These calculated values have been blurred a little, so none is exact

According to approximate HSE06, one Cl atom in place of a host O atom adjacent to substitutional N on the O site in alpha-Al2O3 (space group R-3c) (remark: Cl_O–N_O(+4) may not be converged; the host may rearrange around Cl_O–N_O(+4)) has an energy lowering upon pairing, Cl_O(+1) + N_O(+3) → Cl_O–N_O(+4) of -0.48 eV.
At the approximate HSE06 level, interstitial Ti carrying total charge +2 in GeO2 (α-quartz) (remark: At the highest saddle the closed shell isn't the lowest electronic state) shows a migration barrier (in all three dimensions) of 1.73 eV.
At the approximate HSE06 level, Zn occupying one Al site in the first coordination shell of Ca occupying one Al site in wurtzite AlN shows a binding energy (positive if they attract) (Ca_Al(+1) + Zn_Al(0) → Ca_Al–Zn_Al(+1)) of 0.29 eV.
According to approximate HSE06, a Ga dopant on a Si site paired with a vanadium dopant on a Si site in 4H-SiC has an Eb (isolated defects minus complex) for neutral defects of 1.71 eV.
According to approximate HSE06, Al in place of one Si atom paired with a H atom at an interstitial site in quartz (SiO2) (space group P3221) (remark: Al_Si–H_i(-2) is lower with its parts further apart) has a stabilization energy of the pair in Al_Si(-1) + H_i(-1) → Al_Si–H_i(-2) of -1.08 eV.
At the approximate HSE06 level, a complex of Al in place of one Si atom and substitutional C on the Si sublattice in beta-Si3N4 (space group P63/m) shows an energy released by the reaction Al_Si(-1) + C_Si(0) → Al_Si–C_Si(-1) of 0.14 eV.
According to approximate HSE06, the nearest-neighbour pair of the Hf-on-In substitution and the Ga-on-In substitution in bixbyite In2O3 has a binding energy (positive if they attract) (between neutral defects) of 0.06 eV.
According to approximate HSE06, the N_O-Si_Y complex in cubic Y2O3 (remark: N_O–Si_Y(+5) has rearranged away from the named sites; N_O–Si_Y(+5) may not be converged) has a reaction energy gain for N_O(+4) + Si_Y(+1) → N_O–Si_Y(+5) of 0.7 eV.
According to approximate HSE06, the Sc-on-Hf substitution and La substituting for Zr on neighbouring sites in Hf0.5Zr0.5O2 in hafnia's polar orthorhombic form, with Hf and Zr in alternate (001) planes has a 0/-2 thermodynamic level (from VBM) of 1.29 eV.
According to approximate HSE06, sulfur in place of one arsenic atom next to silicon on the gallium site in zinc-blende GaAs has a neutral complex dissociation energy of -0.05 eV.
According to approximate HSE06, the H interstitial paired with one Au atom in place of a host Si atom at nearest-neighbour distance in silicon has a ε(0/-1) referenced to the valence band edge of 0.53 eV.
According to approximate HSE06, Sn on the Zn sublattice adjacent to the Cu-on-Zn substitution in wurtzite ZnO has a binding energy (positive if they attract) (between neutral defects) of 0.78 eV.
According to approximate r2SCAN, Sb on interstitial sites in the +1 charge state in LaAlO3 (space group R-3c) (rhombohedral) (remark: r2SCAN's barrier changed by -0.58 eV from the smaller supercell to the larger, so it may not be converged in the cell's size; The lowest form's or the saddle's largest moves, in the smaller cell and then in HSE06, add up to over 0.8 Å, so HSE06's value is less sure) has a migration energy (in all three dimensions) of 1.98 eV.
At the approximate HSE06 level, In on the Sn sublattice and In on the Sn sublattice side by side in rutile SnO2 shows a binding energy, neutral complex from neutral partners of 0.8 eV.
At the approximate HSE06 level, C on O's site next to F on O's site in baddeleyite-type HfO2 shows an energy of the +2/-1 transition above the valence band top of 2.07 eV.
According to approximate HSE06, interstitial La with charge +3 in zinc-blende ZnSe has a hopping barrier for long-range diffusion (in all three dimensions) of 0.66 eV.
At the approximate HSE06 level, the Be_Ga substitutional defect next to a single Be atom replacing Ga in zinc-blende GaSb shows an association energy for Be_Ga(-1) + Be_Ga(-1) → Be_Ga–Be_Ga(-2) of -0.38 eV.
According to approximate HSE06, the nearest-neighbour pair of an extra H atom between lattice sites and a vacant Ge site in germanium has a -1/-2 level relative to the VBM of 0.37 eV.
At the approximate HSE06 level, the nearest-neighbour configuration of Be at a site normally held by B and a vacant B site in h-BN (space group P63/mmc) (remark: Be_B–v_B can rearrange into a lower defect; v_B can rearrange into a lower defect) shows an energy released by the reaction Be_B(-1) + v_B(-1) → Be_B–v_B(-2) of -0.41 eV.
At the approximate HSE06 level, the Be-on-Ga substitution immediately neighbouring substitutional Zn on the Ga site in In0.5Ga0.5As, with In and Ga in alternate (001) planes (the real alloy is mostly random) shows a binding energy, neutral complex from neutral partners of -0.45 eV.
At the approximate HSE06 level, the 1NN complex of an empty Ga lattice site with one Sn atom in place of a host In atom in InGaZnO4 (space group P2/m) (an ordered alloy) (remark: Sn_In–v_Ga(+3) can rearrange into a lower defect; the host may rearrange around Sn_In–v_Ga(+3); the host may rearrange around v_Ga(0); v_Ga can rearrange into a lower defect) shows a fixed-charge binding energy for Sn_In(+1) + v_Ga(0) + 2 h⁺ → Sn_In–v_Ga(+3) of 1.14 eV.
According to approximate HSE06, the +2 state of S_O + V_O complex in SnO (space group P4/nmm) (tetragonal) has a migration barrier (within the (0 0 1) plane) of 0.46 eV.
At the approximate HSE06 level, He on interstitial sites with charge 0 in fluorite CaF2 shows a migration enthalpy (in all three dimensions) of 1.52 eV.
At the approximate HSE06 level, Ti on Zr's site next to interstitial O in monoclinic ZrO2 shows a binding energy of the +2 complex of -0.01 eV.